Neural-network predictions for real and hypothetical materials.

With ML-r2SCAN+rVV10, we obtain for P6222 NbSi2(10-11) on Pm-3m TbZn(110) (remark: this method failed a lab check) a work of separation (WoS) of 2.9 J m-2.
With ML-HSE06, we obtain for the (10-1) surface of Pd3(PO4)2 (P-1) (from the bulk band edges) an IP of 7.5 eV.
Calculations on monoclinic Cu₅S₇Si₂ (C2) with ML-r²SCAN yield a ΔHf of -0.5 eV atom⁻¹.
Calculations on orthorhombic GaHg (Pnma) with ML-r²SCAN yield a shear elastic modulus of 9 GPa.
Calculations on amorphous Ho0.9Sc0.1O1.5 on InP with ML-r2SCAN with hybrid band edges (remark: a learned potential made the glass; this method failed a lab check; 4f levels left out) yield an electron tunneling barrier of 2.3 eV.
With ML-HSE06 + SOC, we obtain for the interface of Si₀.₅Ge₀.₄₃₇₅Sn₀.₀₆₂₅ with Ge (substrate: Si₀.₇₅Ge₀.₂₅(001)) (remark: this method failed a lab check) a valence band offset (Si₀.₅Ge₀.₄₃₇₅Sn₀.₀₆₂₅ relative to Ge) of -0.4 eV.
Calculations on glassy SiO₂-B₂O₃-P₂O₅ (molar ratio 71:18.1:11) with ML-r2SCAN+rVV10 (remark: a learned potential made the glass) yield a density of 2.2 g cm⁻³.
Calculations on Rh(001) on a TiSi(001) (FeB structure) substrate with ML-r2SCAN+rVV10 (remark: this method failed a lab check) yield an interfacial cleavage energy of 5.1 J m-2.